Estimated by a model fitted to DFT

1. monoclinic HfO<sub>2</sub>, Si<sub>Hf</sub>-Na<sub>Hf</sub> associate: surrogate HSE (remark: shallow levels aren't counted) charge-state transition level (−3/−4) referenced to the VBM 5.53 eV
2. zinc-blende ZnS (space group F-43m), Nb on Zn's site next to a vacancy of Zn: estimated HSE binding energy E<sub>b</sub> for neutral defects (energy released on pairing) 2.2 eV
3. w-AlN, S<sub>N</sub>-As<sub>N</sub> associate: estimated HSE binding energy E<sub>b</sub> for neutral defects (energy released on pairing) 0.08 eV
4. alpha-quartz SiO2 (space group P3221), vacancy of O next to interstitial Na: ML-predicted HSE (remark: shallow levels aren't counted) charge-state transition level (+3/+1) under the CBM 6.13 eV
5. C (space group Fd-3m), Zn migration by the interstitial mechanism, diamond-cubic, charge +2: estimated r²SCAN migration barrier 1.17 eV
6. diamond cubic Si (space group Fd-3m, No. 227), O<sub>i</sub>-Cr<sub>i</sub> associate: ML-predicted HSE binding energy E<sub>b</sub> for E<sub>F</sub> at the VBM (energy released on pairing) 0.53 eV
7. zinc-blende GaSb (space group F-43m), N on Sb's site next to Ni on Ga's site: ML-estimated HSE binding energy E<sub>b</sub> for E<sub>F</sub> at the CBM (energy released on pairing) 0.16 eV
8. beta-Si<sub>3</sub>N<sub>4</sub>, V<sub>N</sub>-Sn<sub>Si</sub> associate: estimated HSE (remark: shallow levels aren't counted) charge-state transition level (0/−1) referenced to the VBM 2.73 eV
9. cubic Sc2O3 (space group Ia-3), P on Sc's site next to interstitial F: ML-predicted HSE (remark: shallow levels aren't counted) charge-state transition level (−1/−3) referenced to the VBM 5.13 eV
10. InGaZnO<sub>4</sub> (space group P2/m, No. 10), La<sub>In</sub>-Cd<sub>Zn</sub> associate, ordered arrangement of the alloy atoms: surrogate HSE binding energy E<sub>b</sub> for Cd<sub>Zn</sub><sup>+1</sup> + La<sub>In</sub><sup>0</sup> ⇌ (Cd<sub>Zn</sub>-La<sub>In</sub>)<sup>+1</sup> (energy released on pairing) 0.09 eV
11. β-Ga<sub>2</sub>O<sub>3</sub>, N<sub>i</sub>-Fe<sub>Ga</sub> associate: estimated HSE (remark: shallow levels aren't counted) charge-state transition level (0/−1) referenced to the VBM 2.92 eV
12. 4H-SiC (space group P63mc), Ga on Si's site next to vanadium (V, which isn't a vacancy) on Si's site: ML-estimated HSE binding energy E<sub>b</sub> for Ga<sub>Si</sub><sup>-1</sup> + vanadium<sub>Si</sub><sup>-1</sup> ⇌ (Ga<sub>Si</sub>-vanadium<sub>Si</sub>)<sup>-2</sup> (energy released on pairing) -0.48 eV
13. wurtzite GaN, Re<sub>Ga</sub>-Br<sub>N</sub> associate: surrogate HSE (remark: shallow levels aren't counted) charge-state transition level (+2/+1) referenced to the VBM 1.82 eV
14. 2H-MoS2 (space group P63/mmc), Nb on Mo's site next to Nb on Mo's site: surrogate HSE binding energy E<sub>b</sub> for E<sub>F</sub> at the CBM (energy released on pairing) -0.53 eV
15. anatase TiO<sub>2</sub> (space group I4<sub>1</sub>/amd, No. 141), Ni<sub>i</sub>-Na<sub>Ti</sub> associate: surrogate HSE binding energy E<sub>b</sub> for Na<sub>Ti</sub><sup>-3</sup> + Ni<sub>i</sub><sup>+2</sup> ⇌ (Na<sub>Ti</sub>-Ni<sub>i</sub>)<sup>-1</sup> (energy released on pairing) 0.98 eV
16. zinc-blende GaAs, N<sub>i</sub>-Ta<sub>Ga</sub> associate: ML-HSE binding energy E<sub>b</sub> for Ta<sub>Ga</sub><sup>0</sup> + N<sub>i</sub><sup>-1</sup> ⇌ (Ta<sub>Ga</sub>-N<sub>i</sub>)<sup>-1</sup> (energy released on pairing) 0.71 eV